Estimates, from a fitted model

For each compound: ML-estimated forbidden gap [eV]; ML-estimated bulk modulus [GPa]; ML-estimated Debye temperature [K]; ML-estimated formation enthalpy [eV/atom]; ML-estimated static dielectric constant
As$_{0.26}$P$_{1.74}$Te$_{3}$ is 0.98 26 167 0.02 50
Ti$_{0.16}$Si$_{1.84}$Te$_{3}$ is 1.24 17 154 -0.22 13
NaBiMo$_{2}$O$_{8}$ is 2.95 70 302 -1.89 24
V2CuH4O8 (Pnma) is 2.44 49 426 -1.64 8
Rb(GeS$_{2}$)$_{2}$ is 2.85 19 203 -0.76 9
BaRb$_{2}$GeS$_{4}$ is 3.70 25 194 -1.49 9
PbSe$_{0.25}$Te$_{0.75}$ is 0.26 43 166 -0.39 370
Eu$_{0.95}$Ba$_{0.05}$Cd$_{2}$Sb$_{2}$ (P$\bar{3}$m1, no. 164) is 0.51 40 180 -0.60 22
SrLiF$_{3}$ is 11.03 79 470 -3.83 12
LiIn0.71Ga0.29Se2 is 2.71 37 235 -0.99 9
BaPbCO$_{3}$F (P$\bar{6}$m2, no. 187) is 3.89 51 241 -2.27 21
BiTeH is 0.49 27 148 -0.01 28
CsNaHgCF$_{8}$ is 5.45 25 177 -2.36 6.2
Pr2Ti2Se2O5 is 1.31 100 350 -3.08 32
Y₃CeSe₆ is 1.25 66 251 -2.14 18
BaBiAuSe$_{3}$ is 1.18 34 159 -0.92 24
Gd$_{4}$SnSe$_{4}$O$_{4}$ is 1.26 80 265 -2.64 20
SnH$_{5}$CI$_{2.17}$Br$_{0.83}$N$_{2}$ is 1.77 10 148 -0.33 7.0
Ni$_{0.513}$Ge$_{0.4924}$Si$_{1.9696}$O$_{4}$ is 4.23 68 508 -2.57 6.3
LiZnN$_{0.97}$Se$_{0.03}$ is 1.93 110 620 -0.50 13
NaSb(PO$_{3}$)$_{2}$ is 3.97 35 323 -2.17 7.7
RbGe$_{2}$F$_{7}$ is 6.20 24 233 -2.64 9
Sr$_{0.25}$Ba$_{0.75}$Fe$_{18}$O$_{27}$ is 2.03 180 545 -1.79 22
CoCl3 is 2.27 23 228 -0.87 5.4
FeAsHg$_{3}$Se$_{4}$Cl$_{3}$ is 1.81 30 150 -0.51 18
Ta$_{0.5}$Hf$_{0.5}$N$_{0.19}$O$_{1.81}$ (P2$_{1}$/c, no. 14) is 2.84 210 430 -3.23 25
Rb$_{2}$Ca$_{3}$(Al$_{4}$O$_{7}$)$_{4}$ is 6.30 110 556 -3.39 9
SbH₄AsBr₆ is 2.73 11 136 -0.37 8
Ge$_{0.18}$Pb$_{0.82}$Se is 0.28 48 169 -0.45 190
NiH8I2O4 is 3.27 20 227 -0.88 5.6
Cd$_{3}$Te$_{2}$WO$_{10}$ is 3.78 61 263 -1.52 17
LaAsSe2C is 1.83 39 206 -0.85 14